Q: What does ML-r2SCAN+rVV10 give for two-layer AuTeCl (remark: this method failed a lab check)?
A: The work of separation W_sep is 0.272 J/m2.

Q: What does ML-r2SCAN+rVV10 give for two-layer VPS3 (remark: this method failed a lab check)?
A: The work of separation W_sep is 0.264 J/m2.

Task: estimate the ML-r2SCAN+rVV10 result for two-layer MnTeS4 (remark: this method failed a lab check).
Answer: work of separation W_sep 0.316 J/m2

Task: estimate the ML-r2SCAN+rVV10 result for two-layer NiBr2 (remark: this method failed a lab check).
Answer: work of separation W_sep 0.220 J/m2

Q: What does ML-r2SCAN+rVV10 give for two-layer Bi2TeS2 (remark: this method failed a lab check)?
A: The work of separation W_sep is 0.278 J/m2.

Q: What does ML-r2SCAN+rVV10 give for two-layer TaOCl2 (remark: this method failed a lab check)?
A: The work of separation W_sep is 0.227 J/m2.

Task: estimate the ML-r2SCAN+rVV10 result for two-layer V2CS2 (remark: this method failed a lab check).
Answer: work of separation W_sep 0.401 J/m2

Q: What does ML-r2SCAN+rVV10 give for two-layer CoI2 (remark: this method failed a lab check)?
A: The work of separation W_sep is 0.217 J/m2.